Surrogate-model predictions

surrogate HSE06 gives the nearest-neighbour configuration of substitutional Be on the Sc site and F on the O sublattice in bixbyite Sc2O3 a pair binding energy at total charge +1 of 0.53 eV. ML-estimated HSE06 predicts that Au substituting for Si next to the Ni interstitial in silicon has a binding energy (attraction positive) for Au_Si(0) + Ni_i(0) → Au_Si–Ni_i(0) of 0.64 eV. estimated HSE06 gives the first-neighbour pair formed by Lu at a site normally held by Hf and Al occupying one Hf site in polar orthorhombic HfO2 (Pca21) a E_B (neutral) of 1.26 eV. ML-HSE06 gives a nearest-neighbor pair of a Co interstitial and Al at an In site in bixbyite In2O3 a binding energy of the complex formed via Al_In(0) + Co_i(+1) → Al_In–Co_i(+1) of 0.31 eV. ML-predicted HSE06 gives the nearest-neighbour pair of Cl occupying one O site and one Cu atom in an interstitial position in sapphire (Al2O3) a defect-pair binding energy for Cl_O(-1) + Cu_i(-1) → Cl_O–Cu_i(-2) of 0.85 eV. ML-predicted HSE06 predicts that a vacant Si site beside P replacing a Si atom in 4H-SiC has a binding energy of the neutral pair of 2.51 eV. surrogate HSE06 predicts that Ga on P's site next to a vacancy of P in cubic InP (F-43m) has a stabilization energy of the pair in Ga_P(0) + v_P(+1) → Ga_P–v_P(+1) of 0.73 eV. estimated HSE06 predicts that an extra C atom between lattice sites as a nearest neighbour of Na at an interstitial site in diamond has a neutral binding energy of 4.29 eV. ML-estimated HSE06 gives a N interstitial beside a vacant Al site in w-AlN a binding energy associated with v_Al(-2) + N_i(-1) → v_Al–N_i(-3) of 1.26 eV. estimated HSE06 gives one Li atom in an interstitial position with N occupying one Ge site as its nearest neighbour in diamond-cubic Ge (Fd-3m) a defect-pair binding energy for N_Ge(-1) + Li_i(+1) → N_Ge–Li_i(0) of 0.98 eV. ML-HSE06 predicts that a F_i interstitial beside Zn at a Zr site in monoclinic ZrO2 has a stabilization energy of the pair in Zn_Zr(-1) + F_i(0) → Zn_Zr–F_i(-1) of 1.48 eV. estimated HSE06 gives substitutional nitrogen on the oxygen sublattice next to a vacancy on the oxygen site in wurtzite BeO a binding energy (Fermi level at mid-gap) of 0.26 eV. ML-estimated HSE06 gives substitutional Ca on the Ga site in the first coordination shell of Si substituting for As in zinc-blende GaAs (F-43m) a binding energy of the complex formed via Ca_Ga(-1) + Si_As(-1) + 2 h⁺ → Ca_Ga–Si_As(0) of 0.14 eV. ML-estimated HSE06 predicts that a nearest-neighbor pair of a Se vacancy and a Mg_W substitution in bulk 2H-WSe2 has a E_B (neutral) of 1.43 eV. ML-HSE06 predicts that a complex of nitrogen substituting for oxygen and substitutional yttrium on the gallium sublattice in InGaZnO4 (P2/m) (an ordered alloy) has a charge-conserving binding energy for N_O(0) + Y_Ga(0) → N_O–Y_Ga(0) of -0.25 eV. estimated HSE06 predicts that the P_O substitutional defect in the first coordination shell of Ga at a site normally held by Hf in HfZrO4 (Pc) (an ordered alloy) has a binding energy (positive if they attract) (Ga_Hf(-1) + P_O(+7) → Ga_Hf–P_O(+6)) of 2.95 eV. ML-estimated HSE06 predicts that the Ta_Ga-Y_Ga complex in hexagonal GaN has an energy lowering upon pairing, Ta_Ga(0) + Y_Ga(0) → Ta_Ga–Y_Ga(0) of 0.26 eV. ML-estimated HSE06 predicts that the W_Si-V_O complex in sinoite (Si2N2O) has a binding energy (positive if they attract) (between neutral defects) of 1.51 eV. ML-predicted HSE06 predicts that Sn on Si's site next to a vacancy of Si in α-quartz SiO2 has a binding energy (positive if they attract) (Sn_Si(0) + v_Si(0) → Sn_Si–v_Si(0)) of 1.53 eV. ML-HSE06 predicts that the K-on-Cu substitution in the first coordination shell of Zr on the Cu sublattice in cuprite Cu2O has a binding energy (positive if they attract) (between neutral defects) of 0.16 eV. estimated HSE06 predicts that N on Ge's site next to Sc on Si's site in zinc-blende SiGe (an ordered alloy) has a binding energy (positive if they attract) (between neutral defects) of 2.02 eV. ML-predicted HSE06 predicts that P on O's site next to interstitial vanadium (V, which isn't a vacancy) in wurtzite ZnO (P63mc) has a binding energy (positive if they attract) (P_O(-1) + vanadium_i(+2) → P_O–vanadium_i(+1)) of 1.63 eV. ML-predicted HSE06 gives the C_O-Lu_Ga pair in monoclinic Ga2O3 a binding energy for E_F pinned at mid-gap of -0.43 eV. surrogate HSE06 predicts that Fe on Al's site next to a vacancy of Al in zinc-blende AlAs (F-43m) has an association energy for Fe_Al(0) + v_Al(-1) → Fe_Al–v_Al(-1) of 0.32 eV.